Estimated by a model fitted to DFT

{"formula": "Cu(111) bonded to Al2SiO5(001) (andalusite type)", "xc": "estimated r2SCAN+rVV10", "remark": "this method failed a lab check: a work of adhesion's change between two substrates", "work of separation [J/m²]": 0.79}
{"formula": "Pnma Ca3SiO(110) on R-3m YOF(01-12)", "xc": "estimated r2SCAN+rVV10", "work of separation [J/m²]": 0.79}
{"formula": "Pnma SrIn2O4(001)/Pm-3m CsPbF3(100) interface", "xc": "estimated r2SCAN+rVV10", "work of separation [J/m²]": 1.02}
{"formula": "Pm-3n Nb3Sn(110)/Pm-3m HfIr3(110) interface", "xc": "estimated r2SCAN+rVV10", "work of separation [J/m²]": 6.37}
{"formula": "P-43m Cu3NbSe4(110)/F-43m CdTe(110) interface", "xc": "estimated r2SCAN+rVV10", "work of separation [J/m²]": 0.5}
{"formula": "I4/mmm TaNi2(110)/P6/mmm SrAg5(0001) interface", "xc": "estimated r2SCAN+rVV10", "work of separation [J/m²]": 2.62}
{"formula": "Pm-3m NbIr3(100)/P-3m1 Ba3MgNb2O9(01-11) interface", "xc": "estimated r2SCAN+rVV10", "remark": "this method failed a lab check: work of separation", "work of separation [J/m²]": 3.34}
{"formula": "Cmcm ZrSi2(010)/Pnma PtSi(100) interface", "xc": "estimated r2SCAN+rVV10", "work of separation [J/m²]": 3.68}
{"formula": "P6322 BaAl2O4(0001) on Pnma BaI2(001)", "xc": "estimated r2SCAN+rVV10", "work of separation [J/m²]": 0.98}
{"formula": "TiAl(101) bonded to TaSi2(0001) (C40 type)", "xc": "estimated r2SCAN+rVV10", "remark": "this method has passed no lab check, and failed one on pairs that react", "work of separation [J/m²]": 4.32}
{"formula": "P-3m1 Ta2C(01-11)/Fm-3m NdSe(100) interface", "xc": "estimated r2SCAN+rVV10", "work of separation [J/m²]": 1.9}
{"formula": "Fd-3m LaMg2(100) on F-43m AlSb(100)", "xc": "estimated r2SCAN+rVV10", "remark": "this method failed a lab check: work of separation", "work of separation [J/m²]": 2.42}
{"formula": "Pm-3m SrTiO3(100)/F-43m TiPtGe(100) interface", "xc": "estimated r2SCAN+rVV10", "work of separation [J/m²]": 1.49}
{"formula": "Fm-3m LaTe(100)/P63mc BeO(10-10) interface", "xc": "estimated r2SCAN+rVV10", "remark": "this method failed a lab check: work of separation", "work of separation [J/m²]": 0.92}
{"formula": "I-42d CuBS2(101) on Pa-3 MgTe2(100)", "xc": "estimated r2SCAN+rVV10", "work of separation [J/m²]": 0.69}
{"formula": "Pnma ZrPtGe(101)/P63mc AlN(10-10) interface", "xc": "estimated r2SCAN+rVV10", "remark": "this method failed a lab check: work of separation", "work of separation [J/m²]": 2.32}
{"formula": "C2/m NbTe2(20-1)/P63/mmc Ru(10-11) interface", "xc": "estimated r2SCAN+rVV10", "work of separation [J/m²]": 2.14}
{"formula": "P6422 TaSi2(0001) on Pnma SnSe(100)", "xc": "estimated r2SCAN+rVV10", "remark": "this method failed a lab check: work of separation", "work of separation [J/m²]": 1.11}
{"formula": "Cmc21 WP2(010) on Pna21 ZnGeN2(010)", "xc": "estimated r2SCAN+rVV10", "remark": "this method failed a lab check: work of separation", "work of separation [J/m²]": 1.64}
{"formula": "Cmcm YGe(010)/Fm-3m Mg2Si(110) interface", "xc": "estimated r2SCAN+rVV10", "remark": "this method failed a lab check: work of separation", "work of separation [J/m²]": 1.72}
{"formula": "P4/nmm SrHCl(001)/P-1 Nb2Se9(001) interface", "xc": "estimated r2SCAN+rVV10", "work of separation [J/m²]": 0.27}
{"formula": "I-42m Cu2CdSiTe4(001)/I4/mcm TlInSe2(211) interface", "xc": "estimated r2SCAN+rVV10", "work of separation [J/m²]": 0.45}
{"formula": "P63/mmc Ti(10-11)/P63/mmc RhTe(10-11) interface", "xc": "estimated r2SCAN+rVV10", "work of separation [J/m²]": 4.08}
{"formula": "P4/mmm NbRu(101)/C2/m TaAs2(20-1) interface", "xc": "estimated r2SCAN+rVV10", "work of separation [J/m²]": 3.32}